Machine-learning estimates, not calculations

Compound & Functional & Remark & Separation work [J/m^2] \\
\hline
Cu$_{3}$NbS$_{4}$ (110) deposited on CaP (10$\bar{1}$0) & ML-predicted r²SCAN+rVV10 & - & 1.58 \\
PbTe (110) deposited on CsCuO (110) & ML-predicted r²SCAN+rVV10 & - & 0.31 \\
DyH$_{2}$ (111) deposited on FeP$_{2}$ (010) & ML-predicted r²SCAN+rVV10 & this method failed a lab check: work of separation & 2.03 \\
I4/mcm CoSn2(101) on P63/mmc MoS2(0001) & ML-predicted r²SCAN+rVV10 & this method failed a lab check: work of separation & 0.35 \\
RuSb$_{2}$ (101) deposited on BaBr$_{2}$ (100) & ML-predicted r²SCAN+rVV10 & - & 0.56 \\
TmTl (100) deposited on ferroelectric orthorhombic HfO$_{2}$ (100) & ML-predicted r²SCAN+rVV10 & this method failed a lab check: work of separation & 2.87 \\
LaCu$_{2}$ (10$\bar{1}$1) deposited on TbTe (100) & ML-predicted r²SCAN+rVV10 & - & 1.29 \\
Nb (110) deposited on PrHg (110) & ML-predicted r²SCAN+rVV10 & - & 2.54 \\
CaCN$_{2}$ (01$\bar{1}$2) deposited on SrTa$_{2}$O$_{6}$ (001) & ML-predicted r²SCAN+rVV10 & - & 0.77 \\
CuTe (001) deposited on HfMo$_{2}$ (100) & ML-predicted r²SCAN+rVV10 & - & 2.52 \\
cubic SrZrO$_{3}$ (110) deposited on SrCuAs (10$\bar{1}$2) & ML-predicted r²SCAN+rVV10 & - & 1.35 \\
HfMo$_{2}$ (110) deposited on HfSi (110) & ML-predicted r²SCAN+rVV10 & - & 4.61 \\